Surrogate-model predictions

formula	theory	remark	W_sep [J m⁻²]
body-centered cubic Mo (111)/tetragonal Y₂BiO₂ (101) interface	ML-r²SCAN+rVV10	-	2.1
hexagonal HfB₂ (112̄0)/rhombohedral Ba₂NF (0001) interface	ML-r²SCAN+rVV10	this method failed a lab check: work of separation	1.31
tetragonal Zr₂Ni (101)/cubic YIr₂ (110) interface	ML-r²SCAN+rVV10	-	4.8
rhombohedral Ti₂O₃ (0001)/hexagonal TaB₂ (0001) interface	ML-r²SCAN+rVV10	-	3.08